SrMg₃GeN₄ [No. 88], nitrogen vacancy (V_N) by ML-DD-RSH-CAM (remark: further charges may be stable) → ε(+/0) − E_v 3.6 eV
RaSr₂(O₂)₃ [No. 12], native oxygen interstitial (Oᵢ) by ML-HSE06 (remark: further charges may be stable) → ε(+/0) − E_v 0.7 eV
Cu₂BeSiSe₄ [No. 121], phosphorus-for-silicon substitution (P_Si) by ML-r2SCAN with HSE06 band edges (remark: further charges may be stable) → ε(+/0) − E_v 0.5 eV
Ba₃Al₂F₁₂ [No. 58], sulfur-for-fluorine substitution (S_F) by ML-r2SCAN with HSE06 band edges (remark: further charges may be stable) → ε(+/0) − E_v 3.6 eV
ordered Sn₀.₅Ge₀.₅O₂ [No. 65], antimony-for-germanium substitution (Sb_Ge) by ML-HSE06 (remark: further charges may be stable) → ε(+/0) − E_v 3.0 eV
La₄N₂Se₃ [No. 15], native nitrogen interstitial (Nᵢ) by ML-HSE06 (remark: further charges may be stable) → ε(+/0) − E_v 1.3 eV
NiI₂O₆ [No. 60], iodine antisite on the nickel site (I_Ni) by ML-r2SCAN with HSE06 band edges (remark: further charges may be stable) → ε(+/0) − E_v 2.1 eV
LaCuS₂ [No. 14], zirconium-for-lanthanum substitution (Zr_La) by ML-DD-RSH-CAM (remark: further charges may be stable) → ε(+/0) − E_v 2.0 eV
Na6NCl3 [Ibca], Cl vacancy by ML-r2SCAN with HSE06 band edges (remark: further charges may be stable) → ε(+/0) − E_v 1.5 eV
Ba2NpO5 [C2/c], interstitial Ba by ML-r2SCAN with HSE06 band edges (remark: further charges may be stable) → ε(+/0) − E_v 3.2 eV
Bi₂CdO₄ [No. 2], cadmium antisite on the bismuth site (Cd_Bi) by ML-DD-RSH-CAM (remark: further charges may be stable) → ε(+/0) − E_v 1.1 eV
BaGe₄O₉ [No. 150], antimony-for-germanium substitution (Sb_Ge) by ML-HSE06 (remark: further charges may be stable) → ε(+/0) − E_v 4.3 eV
TlCdCl3 [Pnma], La on Cd's site by ML-r2SCAN+rVV10 with HSE06 band edges (remark: further charges may be stable) → ε(+/0) − E_v 3.4 eV
Ca5Ga6O14 [Cmc21], La on Ca's site by ML-HSE06 (remark: further charges may be stable) → ε(+/0) − E_v 4.9 eV
ZnWSiN₄ [No. 148], native zinc interstitial (Znᵢ) by ML-HSE06 (remark: further charges may be stable) → ε(+/0) − E_v 2.9 eV
ordered GaAs₀.₅P₀.₅ [No. 160], native phosphorus interstitial (Pᵢ) by ML-HSE06 (remark: further charges may be stable) → ε(+/0) − E_v 0.6 eV
Cu₂CdGeTe₂S₂ [No. 5], vanadium-for-copper substitution by ML-r2SCAN with HSE06 band edges (remark: further charges may be stable) → ε(+/0) − E_v 1.0 eV
YAgTe₂ [No. 113], ytterbium-for-silver substitution (Yb_Ag) by ML-r2SCAN+rVV10 with HSE06 band edges (remark: further charges may be stable) → ε(+/0) − E_v 1.3 eV
CuZn₂GaS₄ [No. 31], nickel-for-copper substitution (Ni_Cu) by ML-HSE06 (remark: further charges may be stable) → ε(+/0) − E_v 1.0 eV
Ba₃SbN [No. 194], tin-for-antimony substitution (Sn_Sb) by ML-r2SCAN+rVV10 with HSE06 band edges (remark: further charges may be stable) → ε(+/0) − E_v 0.2 eV
Hf₂ON₂ [No. 139], chlorine-for-oxygen substitution (Cl_O) by ML-HSE06 (remark: further charges may be stable) → ε(+/0) − E_v 2.9 eV
Rb₃Sb [No. 194], barium-for-rubidium substitution (Ba_Rb) by ML-r2SCAN+rVV10 with HSE06 band edges (remark: further charges may be stable) → ε(+/0) − E_v 0.6 eV
Cs₂NaIrH₆ [No. 164], tin-for-sodium substitution (Sn_Na) by ML-r2SCAN with HSE06 band edges (remark: further charges may be stable) → ε(+/0) − E_v 3.2 eV
Sr₆Sc₇AlO₁₈ [No. 1], lanthanum-for-strontium substitution (La_Sr) by ML-HSE06 (remark: further charges may be stable) → ε(+/0) − E_v 4.8 eV